| formula | method | remark | result |
|---|---|---|---|
| glassy Si₂₄.₃Ta₁₀La₁.₄O₄₁.₁N₂₃.₁ | ML-HSE06 hybrid DFT | a learned potential made the glass | estimated electronic band gap taking tail states into account 3.38 eV |
| glassy Te-As-Si-Ge (14 at.% As, 10 at.% Si and 10 at.% Ge, balance Te) | ML-r2SCAN+D3 | a learned potential made the glass | estimated energy gap excluding band tails 1.05 eV |
| glassy Y-Al-Si-Sc-O (cation ratio Y:Al:Si:Sc = 39:33:19:9) | ML-r2SCAN meta-GGA | a learned potential made the glass | estimated electronic band gap taking tail states into account 4.41 eV |
| amorphous Sr56As44 oxide | ML-HSE06 hybrid DFT | a learned potential made the glass | estimated electronic band gap taking tail states into account 4.66 eV |
| glassy Te-Ge-Si-Se-Ga (19 at.% Ge, 7 at.% Si, 6 at.% Se and 4 at.% Ga, balance Te) | ML-r2SCAN+D3 | a learned potential made the glass | estimated energy gap excluding band tails 1.02 eV |
| glassy Ga-Ti-O (cation ratio Ga:Ti = 95:5) | ML-HSE06 hybrid DFT | a learned potential made the glass | estimated electronic band gap taking tail states into account 4.12 eV |
| amorphous Al41Si29La23Ta7 oxide | ML-r2SCAN meta-GGA | a learned potential made the glass | estimated electronic band gap taking tail states into account 4.27 eV |
| glassy Si₁₆.₄Ta₁₅.₃Mg₃.₉O₄₃.₁N₂₁.₂ | ML-r2SCAN meta-GGA | a learned potential made the glass | estimated electronic band gap taking tail states into account 2.54 eV |
| glassy Te-As-Sb (10 at.% As and 6 at.% Sb, balance Te) | ML-HSE06 hybrid DFT | a learned potential made the glass | estimated energy gap excluding band tails 1.12 eV |
| amorphous Al55La20Ta17Si8 oxide | ML-HSE06 hybrid DFT | a learned potential made the glass | estimated electronic band gap taking tail states into account 5.33 eV |
| glassy Y₂₀.₄Si₁₃.₅Sr₉.₆O₃₅N₂₁.₅ | ML-HSE06 hybrid DFT | a learned potential made the glass | estimated electronic band gap taking tail states into account 3.57 eV |
| glassy Si-Sr-O (cation ratio Si:Sr = 69:31) | ML-r2SCAN meta-GGA | a learned potential made the glass | estimated electronic band gap taking tail states into account 4.31 eV |
| glassy S-Te-Si-As-Se (27 at.% Te, 17 at.% Si, 12 at.% As and 9 at.% Se, balance S) | ML-r2SCAN+D3 | a learned potential made the glass | estimated energy gap excluding band tails 1.64 eV |
| glassy Te-As-Se-Ge (13 at.% As, 13 at.% Se and 11 at.% Ge, balance Te) | ML-r2SCAN+D3 | a learned potential made the glass | estimated energy gap excluding band tails 1.05 eV |
| glassy Te-Ga (37 at.% Ga, balance Te) | ML-r2SCAN+D3 | a learned potential made the glass | estimated energy gap excluding band tails 1.24 eV |
| amorphous As63Y37 oxide | ML-HSE06 hybrid DFT | a learned potential made the glass | estimated electronic band gap taking tail states into account 4.75 eV |
| glassy (Ga₀.₈Al₀.₁₁Sc₀.₀₉)₂O₃ | ML-r2SCAN meta-GGA | a learned potential made the glass | estimated electronic band gap taking tail states into account 3.32 eV |
| glassy Se-Ge-Si (15 at.% Ge and 8 at.% Si, balance Se) | ML-r2SCAN+D3 | a learned potential made the glass | estimated energy gap excluding band tails 1.82 eV |
| amorphous As92Mg8 oxynitride with 19% N | ML-r2SCAN meta-GGA | a learned potential made the glass | estimated electronic band gap taking tail states into account 2.62 eV |
| glassy S-Sb-Si-As (20 at.% Sb, 10 at.% Si and 5 at.% As, balance S) | ML-HSE06 hybrid DFT | a learned potential made the glass | estimated energy gap excluding band tails 2.69 eV |
| glassy Y-Si-Al-O (cation ratio Y:Si:Al = 47:46:7) | ML-r2SCAN meta-GGA | a learned potential made the glass | estimated electronic band gap taking tail states into account 4.62 eV |
| amorphous Si81Ti12Al7 oxide | ML-HSE06 hybrid DFT | a learned potential made the glass | estimated electronic band gap taking tail states into account 4.92 eV |
| glassy Si₂₇La₁₀.₅O₄₈.₁N₁₄.₄ | ML-r2SCAN meta-GGA | a learned potential made the glass | estimated electronic band gap taking tail states into account 3.48 eV |
| glassy Si-Y-Ti-O (cation ratio Si:Y:Ti = 72:24:4) | ML-r2SCAN meta-GGA | a learned potential made the glass | estimated electronic band gap taking tail states into account 3.80 eV |